According to ML-r²SCAN, SrLi4Sn6 in P-6m2, #187 has a hydrostatic bulk modulus of 37 GPa.

At the ML-r²SCAN level, Ni5Zn3 in Cmmm, #65 shows a hydrostatic bulk modulus of 183 GPa.

At the ML-r²SCAN level, Sc2Hf2Pt in I4/mmm, #139 shows a hydrostatic bulk modulus of 100 GPa.

According to ML-r²SCAN+U, Si2NiMnO6 in P21/c, #14 has a hydrostatic bulk modulus of 128 GPa.

According to ML-r²SCAN, Na3RuO3F3 in P42/nmc has a hydrostatic bulk modulus of 47 GPa.

According to ML-r²SCAN+rVV10, La4PtPSe2 in P2/m, #10 has a hydrostatic bulk modulus of 70 GPa.

According to ML-r²SCAN, SrCr2S4 in Pbcm has a hydrostatic bulk modulus of 68 GPa.

According to ML-r²SCAN, Cu3Al2(SeO3)6 in P21/c, #14 has a hydrostatic bulk modulus of 54 GPa.

At the ML-r²SCAN level, Ca7Al13 in P-3m1, #164 shows a hydrostatic bulk modulus of 55 GPa.

At the ML-r²SCAN+rVV10 level, BaAg2P in I-4m2, #119 shows a hydrostatic bulk modulus of 59 GPa.

At the ML-r²SCAN level, Rh2MgC2 in I4/mmm, #139 shows a hydrostatic bulk modulus of 182 GPa.

According to ML-r²SCAN, ScRhAu in P42/mmc, #131 has a hydrostatic bulk modulus of 152 GPa.

According to ML-r²SCAN, Hf2MnNi2CuMg2 in P-4m2, #115 has a hydrostatic bulk modulus of 114 GPa.

At the ML-r²SCAN level, HfAl3FePdRh6 in P4/mmm, #123 shows a hydrostatic bulk modulus of 212 GPa.

According to ML-r²SCAN, Sr5Li12MgReO9 in I4/mmm, #139 has a hydrostatic bulk modulus of 68 GPa.

According to ML-r²SCAN, Gd2Fe2C3 in C2/m, #12 has a hydrostatic bulk modulus of 125 GPa.

At the ML-r²SCAN+rVV10 level, Sr28AlGe9As29 in P-43n shows a hydrostatic bulk modulus of 45 GPa.

According to ML-r²SCAN, CaMgIn in P-62m, #189 has a hydrostatic bulk modulus of 39 GPa.

At the ML-r²SCAN level, La2BiAgS5 in Pnma, #62 shows a hydrostatic bulk modulus of 64 GPa.

According to ML-r²SCAN, LaHf7Zr8Cu8Au8 in Cmmm, #65 has a hydrostatic bulk modulus of 133 GPa.

At the ML-r²SCAN+U level, Pd3Mo10Te30 in C2/m, #12 shows a hydrostatic bulk modulus of 31 GPa.

According to ML-r²SCAN+rVV10, C12H8CdI2Al2 in C2/c, #15 has a hydrostatic bulk modulus of 14 GPa.

At the ML-r²SCAN level, Sr12Ca2Hg3BiF5 in Cmcm, #63 shows a hydrostatic bulk modulus of 32 GPa.

According to ML-r²SCAN, TiMoC2 in P63/mmc, #194 has a hydrostatic bulk modulus of 307 GPa.